| crystal | space group | system | method | remark | result |
|---|---|---|---|---|---|
| amorphous Te0.77Se0.12Si0.11 | - | - | ML-r2SCAN with HSE06's shift | a learned potential made the glass; this method failed a lab check | predicted E_Tauc 0.7 eV |
| body-centered cubic vanadium metal | - | As at infinite dilution | ML-r2SCAN meta-GGA | - | enthalpy of solution from the pure element -1.7 eV |
| rhombohedral BiAc3Se3 | #161 | neutral selenium-site vacancy (VSe), Se-rich regime | ML-r2SCAN meta-GGA | - | formation enthalpy 4.5 eV |
| Sr2La2Se3O14 | C2221 | - | ML-r2SCAN, quasi-harmonic to first order | - | r²SCAN orientation-averaged coefficient of linear thermal expansion at 300 K 10 10⁻⁶/K |
| (111)-oriented monoclinic K3As2Te4 surface | #15 | - | ML-r2SCAN meta-GGA | - | VBM depth below vacuum 4.3 eV |
| Cmc21 Al4CO4(110) on F-43m AlP(110) | - | - | ML-r2SCAN+rVV10 | this method failed a lab check | ideal work of separation (W_sep) 1.0 J m⁻² |
| orthorhombic ordered I2Br0.5Cl0.5NTe | #62 | - | ML-r2SCAN+rVV10 | - | hole effective mass 1.0 mₑ |
| AgCu2PS4 | Pmn21 | Ge on Cu's site | ML-HSE06 hybrid DFT | further charges may be stable | transition level ε(0/1+) measured from the VBM 1.6 eV |
| monoclinic Mn4Zn10SbRh4 | #12 | - | ML-r2SCAN meta-GGA | - | formation energy from the elements -0.3 eV atom⁻¹ |
| amorphous Ga29Sb9S29Se33 | - | - | ML-r2SCAN+D3 | a learned potential made the glass | predicted gap without tail states 1.9 eV |
| hexagonal Ca3Si9Tc2Sb12 | #194 | - | ML-r2SCAN meta-GGA | - | predicted energy gap 0.3 eV |
| Na5La3FeCuS4O21 | I41/a | - | ML-r2SCAN+U | - | predicted energy gap 1.6 eV |